tetragonal Sr7Ga9Ag3Sn9 (P4mm, No. 99) by ML-r2SCAN -> interband contribution to ε2 at 5 eV 5.15
Mg3TlFe2Ni16B6 (C2/m) by ML-r2SCAN -> interband contribution to ε2 at 5 eV 6.97
tetragonal Eu2LaHfN (P4/mmm, No. 123) by ML-r2SCAN -> interband contribution to ε2 at 5 eV 4.75
tetragonal YMg2Ga2 (P4/mbm, No. 127) by ML-r2SCAN -> interband contribution to ε2 at 5 eV 6.27
orthorhombic V2Ni5Ru (Pbam, No. 55) by ML-r2SCAN -> interband contribution to ε2 at 5 eV 6.66
tetragonal Sc4Hg3Pt2Au3 (P-4m2, No. 115) by ML-r2SCAN -> interband contribution to ε2 at 5 eV 8.7
OsRhSi (F-43m) by ML-r2SCAN -> interband contribution to ε2 at 5 eV 7.79
orthorhombic ScTi2Al3 (Imma, No. 74) by ML-r2SCAN -> interband contribution to ε2 at 5 eV 9.5
trigonal TiIrAl (P3m1, No. 156) by ML-r2SCAN -> interband contribution to ε2 at 5 eV 12.2
orthorhombic MgZrAuSn (Pmmm, No. 47) by ML-r2SCAN -> interband contribution to ε2 at 5 eV 11.0
hexagonal Y2Ga11Mo3Pd10 (P63/m, No. 176) by ML-r2SCAN -> interband contribution to ε2 at 5 eV 8.45
monoclinic LaZr3In2Ge2Au2 (Cm, No. 8) by ML-r2SCAN -> interband contribution to ε2 at 5 eV 9.7
PdRh2 (I4/mmm) by ML-r2SCAN -> interband contribution to ε2 at 5 eV 3.78
Rh3Bi2 (Ibam) by ML-r2SCAN -> interband contribution to ε2 at 5 eV 9.1
cubic PdPtZnIn (F-43m, No. 216) by ML-r2SCAN -> interband contribution to ε2 at 5 eV 6.46
La3CuGa2 (P4/mmm) by ML-r2SCAN -> interband contribution to ε2 at 5 eV 7.15
monoclinic Sc4Ni2CuC5 (C2/m, No. 12) by ML-r2SCAN -> interband contribution to ε2 at 5 eV 6.98
rhombohedral Sc8CAs3Se3 (R-3m, No. 166) by ML-r2SCAN -> interband contribution to ε2 at 5 eV 8.7
rhombohedral Ti3Nb3Fe22Mo2 (R-3m, No. 166) by ML-r2SCAN -> interband contribution to ε2 at 5 eV 9.2
BaPtZn2Sn (I4mm) by ML-r2SCAN -> interband contribution to ε2 at 5 eV 5.68
monoclinic Zr10CdPd3Pt6 (C2/c, No. 15) by ML-r2SCAN -> interband contribution to ε2 at 5 eV 11.4
rhombohedral CaMnPt2Ga4 (R-3m, No. 166) by ML-r2SCAN -> interband contribution to ε2 at 5 eV 7.00
rhombohedral Y6SbO12 (R-3, No. 148) by ML-r2SCAN -> interband contribution to ε2 at 5 eV 1.05
tetragonal Y4Al3Ga12Ir6Ru3Au2 (P4/nmm, No. 129) by ML-r2SCAN -> interband contribution to ε2 at 5 eV 8.39
tetragonal ordered Sc6Te1.5Se3S0.5Au (I-4, No. 82) by ML-r2SCAN -> interband contribution to ε2 at 5 eV 7.64
tetragonal Pd7InTe2 (I4/mmm, No. 139) by ML-r2SCAN -> interband contribution to ε2 at 5 eV 5.23
orthorhombic ordered BaGe0.5Sn1.5 (Fmmm, No. 69) by ML-r2SCAN -> interband contribution to ε2 at 5 eV 5.91
Zr3PtZn3Ga2 (P-62m) by ML-r2SCAN -> interband contribution to ε2 at 5 eV 10.9
Pt3Ni (Pnma) by ML-r2SCAN -> interband contribution to ε2 at 5 eV 5.48
tetragonal BaAu2Sb2 (P4/nmm, No. 129) by ML-r2SCAN -> interband contribution to ε2 at 5 eV 6.69
tetragonal BaPd2As (I41/amd, No. 141) by ML-r2SCAN+rVV10 -> interband contribution to ε2 at 5 eV 5.56
orthorhombic Hf2Zn2Sn (Cmmm, No. 65) by ML-r2SCAN -> interband contribution to ε2 at 5 eV 11.0